Machine-learning estimates, not calculations

With ML-r2SCAN+rVV10, we obtain for a film of fcc palladium(100) on cubic niobium carbide (100) a work of interfacial separation of 3.14 J m⁻².
With ML-r2SCAN+rVV10, we obtain for Pt(001) on V-ended VB2(0001) (aluminium diboride structure) (remark: this method has passed no lab check, and failed one on pairs that react) a work of separation (WoS) of 6.24 J m⁻².
Calculations on titanium(0001) on top of TiAl-terminated Ti₃AlN(111) (antiperovskite structure) with ML-r2SCAN+rVV10 (remark: this method has passed no lab check, and failed one on pairs that react) yield a work of separation (WoS) of 4.35 J m⁻².
Calculations on P63/mmc Cd(0001) on Fm-3m Au(110) with ML-r2SCAN+rVV10 yield a work of interfacial separation of 1.95 J m⁻².
With ML-r2SCAN+rVV10, we obtain for a film of rock-salt lithium fluoride (100) on orthorhombic ruthenium diphosphide (101) a work of interfacial separation of 0.3 J m⁻².
Calculations on a film of cubic LaPd₃(111) on delafossite PtCoO₂(0001) with ML-r2SCAN+rVV10 yield a work of interfacial separation of 4.42 J m⁻².
With ML-r2SCAN+rVV10, we obtain for a film of tetragonal InGaAs₂(100) [zincblende (110)] on orthorhombic Na₂PtO₂(011) a work of interfacial separation of 0.5 J m⁻².
With ML-r2SCAN+rVV10, we obtain for a film of monoclinic cobalt monogermanide (001) on tetragonal titanium hydride (101) a work of interfacial separation of 2.88 J m⁻².
Calculations on a film of B2 YAg(110) on triclinic In₄Sn₃O₁₂(001) with ML-r2SCAN+rVV10 (remark: this method failed a lab check: work of separation) yield a work of interfacial separation of 3.43 J m⁻².
With ML-r2SCAN+rVV10, we obtain for a film of tetragonal dihafnium silicide (001) on PbFCl-type barium hydride bromide (001) (remark: this method failed a lab check: work of separation) a work of interfacial separation of 0.66 J m⁻².
Calculations on a film of B1 sodium iodide (100) on tetragonal Na₂HgO₂(110) with ML-r2SCAN+rVV10 yield a work of interfacial separation of 0.33 J m⁻².
Calculations on a film of monoclinic tantalum triselenide (001) on cubic TiW(100) [bcc (100)] with ML-r2SCAN+rVV10 yield a work of interfacial separation of 2.73 J m⁻².
With ML-r2SCAN+rVV10, we obtain for a film of titanium disilicide (010) [Cmcm] on tetragonal titanium trialuminide (001) a work of interfacial separation of 3.57 J m⁻².
With ML-r2SCAN+rVV10, we obtain for R-3c Ni3C(01-12) on Pnma Nb2C(100) a work of interfacial separation of 4.67 J m⁻².
Calculations on a film of hexagonal nickel arsenide (101̄0) on silica(100) [I4̄2d] with ML-r2SCAN+rVV10 (remark: this method failed a lab check: work of separation) yield a work of interfacial separation of 1.4 J m⁻².
With ML-r2SCAN+rVV10, we obtain for a film of hexagonal tantalum disilicide (101̄1) on cubic Co₂MnSi(111) a work of interfacial separation of 4.65 J m⁻².
With ML-r2SCAN+rVV10, we obtain for a film of tetragonal Zr₃Te(100) on tetragonal Hf₃Te₂(001) a work of interfacial separation of 1.1 J m⁻².
Calculations on a film of cubic PmPo(100) on trigonal MgO₂H₂(0001) with ML-r2SCAN+rVV10 (remark: this method failed a lab check: work of separation) yield a work of interfacial separation of 0.37 J m⁻².
Calculations on a film of tetragonal Zr₅Te₄(110) on cubic strontium titanate (100) with ML-r2SCAN+rVV10 (remark: this method failed a lab check: work of separation) yield a work of interfacial separation of 1.38 J m⁻².
With ML-r2SCAN+rVV10, we obtain for P6/mmm MgB2(10-11) on Pm-3m TiRu(110) a work of interfacial separation of 4.14 J m⁻².
Calculations on a film of rhombohedral zinc metatitanate (101̄4) on cubic yttrium oxide (110) with ML-r2SCAN+rVV10 yield a work of interfacial separation of 1.68 J m⁻².
With ML-r2SCAN+rVV10, we obtain for P63/mmc Lu(10-10) on Fm-3m RbBr(100) (remark: this method failed a lab check: work of separation) a work of interfacial separation of 0.45 J m⁻².
With ML-r2SCAN+rVV10, we obtain for a film of tetragonal yttrium tetraboride (100) on antiperovskite Ti₃InN(100) a work of interfacial separation of 2.7 J m⁻².
Calculations on a film of titanium disilicide (010) [Fddd] on trigonal lanthanum oxyselenide (0001) with ML-r2SCAN+rVV10 (remark: this method failed a lab check: work of separation) yield a work of interfacial separation of 1.15 J m⁻².